Predictions of a model fitted to DFT:

[ML-r2SCAN] monoclinic Cs2CdSiSe2S2(100) slab (space group C2): IP = 4.60 eV
[ML-PBEsol] cubic caesium tungstate (Cs2WO4) (space group Fd-3m), (100) surface plane: IP = 5.48 eV
[ML-r²SCAN+rVV10] rhombohedral WB2S4(01-18) slab (space group R-3m): IP = 5.44 eV
[ML-r2SCAN] tetragonal silicon(IV) chloride (SiCl4) (space group I-42m), (101) surface plane: IP = 8.25 eV
[ML-r2SCAN] Zn3GeTaN5 (space group Pna21), (120) surface: IP = 5.37 eV
[ML-r2SCAN] CaO (space group P63/mmc), (10-12) surface: IP = 3.76 eV
[ML-r²SCAN+rVV10] B24H7C8I21N12 (space group P21/c), (100) surface: IP = 5.50 eV
[ML-r2SCAN] monoclinic Ni3TiO5(010) slab (space group Cm): IP = 5.26 eV
[ML-r2SCAN] ScSeS (space group P-1), (011) surface: IP = 6.13 eV
[ML-r2SCAN] tetragonal LiSrGaAl2N4(101) slab (space group P4_2/m): IP = 3.56 eV
[ML-r2SCAN] Na3Gd(CO3)3 (space group Ama2), (100) surface: IP = 5.56 eV
[ML-r2SCAN] NaLiTe (space group P4/nmm), (103) surface: IP = 4.65 eV
[ML-r2SCAN] triclinic Tb3P2RhCO6F7(001) slab (space group P-1) (remark: 4f levels left out): IP = 6.04 eV
[ML-r²SCAN+rVV10] PuBr2Cl4 (space group C2/m), (001) surface: IP = 7.21 eV
[ML-r2SCAN] monoclinic SrReN3(110) slab (space group C2/c): IP = 5.00 eV
[ML-r2SCAN] monoclinic CsCaP(20-1) slab (space group Cm): IP = 2.07 eV
[ML-r2SCAN] Be9O6N2 (space group P63/mmc), (0001) surface: IP = 5.09 eV
[ML-r²SCAN+rVV10] orthorhombic NaCu2PSe4(130) slab (space group Cmc2_1): IP = 4.82 eV
[ML-r²SCAN+rVV10] rhombohedral HgZrF6(10-11) slab (space group R-3): IP = 9.25 eV
[ML-r2SCAN] triclinic NaAg4F7(1-10) slab (space group P1): IP = 6.84 eV
[ML-r2SCAN] orthorhombic Ti2GeO6(011) slab (space group Ibam): IP = 8.20 eV
[ML-r2SCAN] KLuBeS3 (space group Cmcm), (112) surface: IP = 5.45 eV
[ML-r2SCAN] AgAl5S8 (space group R-3m), (21-31) surface: IP = 5.88 eV
[ML-r2SCAN] double perovskite tricalcium tungstate(112) slab: IP = 5.81 eV